Q: What does ML-r2SCAN give for a (010)-oriented surface of In₂PtZr [Cmcm, no. 63]?
A: The vacuum work function is 4.26 eV.

Q: What does ML-r2SCAN give for a (012)-oriented surface of Au₅BeSb₃V [Fmmm, no. 69]?
A: The vacuum work function is 4.63 eV.

Q: What does ML-PBEsol give for a (001)-oriented surface of Au₂Ga₄LaPt [P4/mmm, no. 123]?
A: The vacuum work function is 3.10 eV.

Q: What does ML-r2SCAN give for a (110)-oriented surface of K₂Mo₃Se₄ [Pm3̄m, no. 221]?
A: The vacuum work function is 3.31 eV.

Task: estimate the ML-r2SCAN result for a (100)-oriented surface of GaPdRhY [P2₁/m, no. 11].
Answer: vacuum work function 3.78 eV

Q: What does ML-r2SCAN give for the (2-1-16) surface of Pd6Au2BP [R-3]?
A: The vacuum work function is 4.91 eV.

Task: estimate the ML-r2SCAN result for a (112̄6)-oriented surface of Ga₂Sn₄Sr₃ [P6/mmm, no. 191].
Answer: vacuum work function 3.66 eV

Task: estimate the ML-r2SCAN result for a (310)-oriented surface of Ag₅Si [C2/m, no. 12].
Answer: vacuum work function 4.51 eV

Q: What does ML-r2SCAN give for a (101̄2)-oriented surface of Cr₂Ge₂U [P3̄m1, no. 164]?
A: The vacuum work function is 3.91 eV.

Task: estimate the ML-r2SCAN+rVV10 result for a (111)-oriented surface of MgSn₂ [Fddd, no. 70].
Answer: vacuum work function 4.02 eV

Task: estimate the ML-r2SCAN result for a (010)-oriented surface of Al₁₂Bi₄Mg₁₃ [Ibam, no. 72].
Answer: vacuum work function 3.86 eV

Task: estimate the ML-r2SCAN result for a (110)-oriented surface of Pt₈TaZn₂ [C2/m, no. 12].
Answer: vacuum work function 5.01 eV